Approximate values: calculated results with some random noise added.

The value we adopt for the approximate r2SCAN upper bound on the migration barrier (in all three dimensions) of Hᵢ migration in hexagonal La₂O₃ (1- charge state) is 1.97 eV.
Checked the approximate r2SCAN upper bound on the migration barrier (in all three dimensions) for Liᵢ migration in rutile O₂Ti (1+ charge state) (remark: The lowest form's or the saddle's largest moves, in the smaller cell and then in HSE06, add up to over 0.8 Å, so HSE06's value is less sure) and got 1.09 eV.
Question: For migration of the N_O–v_O pair in θ-Al₂O₃ (1+ charge state), what is the upper bound on the migration barrier (within the (1 0 0) plane) in approximate r2SCAN? Answer: about 3.50 eV.
The approximate r2SCAN upper bound on the migration barrier (in all three dimensions) for migration of the N_O–v_O pair in wurtzite BeO (1+ charge state) is 2.49 eV.
We report the approximate r2SCAN upper bound on the migration barrier (within the (0 1 0) plane) for Zrᵢ migration in monoclinic HfO₂ (4+ charge state) as 2.45 eV.
The approximate r2SCAN prediction for the upper bound on the migration barrier (in all three dimensions) of Hᵢ migration in bulk 2H-MoS₂ (1- charge state) is 0.96 eV.
Q: What is the approximate r2SCAN upper bound on the migration barrier (in all three dimensions) for Hᵢ migration in rutile O₂Sn (1+ charge state)? A: about 1.43 eV.
For Moᵢ migration in rhombohedral LiO₃Ta (6+ charge state) (remark: In r2SCAN the search met a form with two or more host atoms on other elements' sites, 2.7 eV under the path's top; The lowest form's or the saddle's largest moves, in the smaller cell and then in HSE06, add up to over 0.8 Å, so HSE06's value is less sure), the approximate r2SCAN upper bound on the migration barrier (in all three dimensions) is about 4.72 eV.
Approximate r2SCAN puts the upper bound on the migration barrier (within the (1 0 0) plane) for Zrᵢ migration in β-Ga₂O₃ (4+ charge state) (remark: In r2SCAN a form with the displaced host atom further from the guest, or the host further rearranged, lies up to 0.2 eV below the lowest compact form) at 1.96 eV.
The approximate r2SCAN value of the upper bound on the migration barrier (within the (2 0 -1) plane) for vanadium migration by the interstitial mechanism in Al2O3 (C2/m, θ-phase, charge +2, unpaired electrons: 3) (remark: r2SCAN's barrier changed by +0.36 eV from the smaller supercell to the larger, so it may not be converged in the cell's size; By the program's test, r2SCAN's top is a crossing of two electronic states, and not a smooth saddle) is 1.74 eV.
For migration of the Zn_Ga–v_Ga pair in β-Ga₂O₃ (4- charge state) (remark: The guest and the vacancy have formal charges of one sign, so they may repel, and be kept together only by the definition), the approximate r2SCAN upper bound on the migration barrier (in all three dimensions) is 2.37 eV.
Going by approximate r2SCAN, the upper bound on the migration barrier (in all three dimensions) for Inᵢ migration in zircon-type O₄SiZr (1+ charge state) should be 1.5 eV.
Note that the approximate r2SCAN upper bound on the migration barrier (in all three dimensions) for Auᵢ migration in tetragonal OSn (1+ charge state) is 2.84 eV.
If you need the upper bound on the migration barrier (in all three dimensions) for Li migration by the interstitial mechanism in YOF (R-3m, rhombohedral, charge +1) (remark: The lowest form's or the saddle's largest moves, in the smaller cell and then in HSE06, add up to over 0.8 Å, so HSE06's value is less sure), approximate r2SCAN gives 2.39 eV.
